Properties predicted by machine learning for possibly hypothetical materials:

Q: What does ML-r2SCAN+rVV10 give for LiLa₅Te₈ [Aem2]?
A: The estimated SOC-corrected minimum direct gap is 0.67 eV.